Estimates, from a fitted model

For each compound: ML-estimated formation enthalpy [eV/atom]; ML-estimated Debye temperature θ_D [K]; ML-estimated Young's modulus [GPa]; ML-estimated highest phonon frequency [cm⁻¹]; ML-estimated bulk modulus [GPa]
Gd2Pd17 is -0.36 259 142 214 162
Zr3As4 is -1.14 338 151 272 118
CsSiN2 is -0.93 309 78 1168 66
Ni51Ti14 is -0.38 444 232 289 191
Hf3ZrCr4Au is -0.21 285 163 290 140
Ag2K2SiTe4 is -0.56 141 24.8 362 21.3
CsB8 is -0.11 782 278 1157 131
Tl5Zn2F9 is -2.07 182 40.2 410 35.6
Ag3P is 0.03 203 71 259 81
TbO66 is 0.01 202 13.2 1607 6.9
YbAgF4 is -3.19 281 77 465 86
Sr3O4 is -2.72 379 111 561 89
Rb7Hf3H3F22 is -3.32 215 31.3 1188 23.9
K0.36Cs0.64B5.67 is -0.15 744 244 1185 121
Co2S is -0.32 420 171 387 154
MnCo2P is -0.45 461 239 352 206